# Surrogate-model predictions for real and hypothetical materials (not first-principles results)

| formula | symmetry | theory | result |
|---|---|---|---|
| GaNi2O4 | Fd-3m, no. 227 | ML-r²SCAN, quasi-harmonic to first order | mean linear thermal expansion at 300 K by r2SCAN 6 10⁻⁶/K |
| AcNbO3 | Pnma, no. 62 | ML-r²SCAN | mean linear thermal expansion at 300 K 7 ppm/K |
| AcCe6Te8 | Fm-3m | ML-r²SCAN, quasi-harmonic to first order | mean linear thermal expansion at 300 K by r2SCAN 12 10⁻⁶/K |
| Ba3YTi2O9 | P-3m1 | ML-r²SCAN, quasi-harmonic to first order | mean linear thermal expansion at 300 K by r2SCAN 11 10⁻⁶/K |
| Al4C6Zr3 | R-3m, no. 166 | ML-r²SCAN | mean linear thermal expansion at 300 K 6 ppm/K |
| AlSb | P31c, no. 159 | ML-r²SCAN+rVV10, quasi-harmonic to first order | mean linear thermal expansion at 300 K by r2SCAN 5 10⁻⁶/K |
| Ca2DyO6Ta | P21/c, no. 14 | ML-r²SCAN | mean linear thermal expansion at 300 K 8 ppm/K |
| CdCuO2 | R-3m | ML-r²SCAN, quasi-harmonic to first order | mean linear thermal expansion at 300 K by r2SCAN 9 10⁻⁶/K |
| Al9Lu3O26Si4 | P-1, no. 2 | ML-r²SCAN, quasi-harmonic to first order | mean linear thermal expansion at 300 K by r2SCAN 5 10⁻⁶/K |
| CsNaO | P21/m, no. 11 | ML-r²SCAN | mean linear thermal expansion at 300 K 31 ppm/K |
| Ti2GaSb3 | P-4m2 | ML-r²SCAN, quasi-harmonic to first order | mean linear thermal expansion at 300 K by r2SCAN 12 10⁻⁶/K |
| Bi6Cs14Ga2P2Pd3 | Pm, no. 6 | ML-r²SCAN, quasi-harmonic to first order | mean linear thermal expansion at 300 K by r2SCAN 28 10⁻⁶/K |
| GaRh6Ta2 | Fm-3m, no. 225 | ML-r²SCAN | mean linear thermal expansion at 300 K 8 ppm/K |
| AuCuGa | P-62m, no. 189 | ML-r²SCAN | mean linear thermal expansion at 300 K 19 ppm/K |
| Bi4Te3 | R-3m, no. 166 | ML-r²SCAN+rVV10, quasi-harmonic to first order | mean linear thermal expansion at 300 K by r2SCAN 14 10⁻⁶/K |
| Be2Mn3O7Y | P42/mmc, no. 131 | ML-r²SCAN, quasi-harmonic to first order | mean linear thermal expansion at 300 K by r2SCAN 8 10⁻⁶/K |
| Sr2AgAu4Al3 | Pc | ML-r²SCAN | mean linear thermal expansion at 300 K 15 ppm/K |
| Bi2Si | P-62m, no. 189 | ML-r²SCAN | mean linear thermal expansion at 300 K 16 ppm/K |
| Nb6Ni20P13 | P-6, no. 174 | ML-r²SCAN, quasi-harmonic to first order | mean linear thermal expansion at 300 K by r2SCAN 10 10⁻⁶/K |
| FeIr2 | P-3m1 | ML-r²SCAN, quasi-harmonic to first order | mean linear thermal expansion at 300 K by r2SCAN 8 10⁻⁶/K |
| NaBiWO4(SO4) | I-4 | ML-r²SCAN, quasi-harmonic to first order | mean linear thermal expansion at 300 K by r2SCAN 16 10⁻⁶/K |
| LaIr2 | Fd-3m | ML-r²SCAN | mean linear thermal expansion at 300 K 9 ppm/K |
| Ca3N3Th | Pm-3m, no. 221 | ML-r²SCAN | mean linear thermal expansion at 300 K 10 ppm/K |
| AcFeO3 | Pnma, no. 62 | ML-r²SCAN | mean linear thermal expansion at 300 K 9 ppm/K |
| TiIn2 | P6222 | ML-r²SCAN | mean linear thermal expansion at 300 K 15 ppm/K |
| Al4O10Sr3Zn | Pca21, no. 29 | ML-r²SCAN, quasi-harmonic to first order | mean linear thermal expansion at 300 K by r2SCAN 8 10⁻⁶/K |
| AlLaO3 | Pnma, no. 62 | ML-r²SCAN | mean linear thermal expansion at 300 K 8 ppm/K |
| HfO3S3Sn2W | R3c, no. 161 | ML-r²SCAN, quasi-harmonic to first order | mean linear thermal expansion at 300 K by r2SCAN 8 10⁻⁶/K |
| Er5Ge3La4N4 | I41/amd, no. 141 | ML-r²SCAN+rVV10, quasi-harmonic to first order | mean linear thermal expansion at 300 K by r2SCAN 9 10⁻⁶/K |
| Sn2HfO6 | P-31m | ML-r²SCAN, quasi-harmonic to first order | mean linear thermal expansion at 300 K by r2SCAN 4 10⁻⁶/K |
| Mn6Ga2CN | P4mm | ML-r²SCAN, quasi-harmonic to first order | mean linear thermal expansion at 300 K by r2SCAN 12 10⁻⁶/K |
| CaNiGe2Si | I4mm | ML-r²SCAN, quasi-harmonic to first order | mean linear thermal expansion at 300 K by r2SCAN 14 10⁻⁶/K |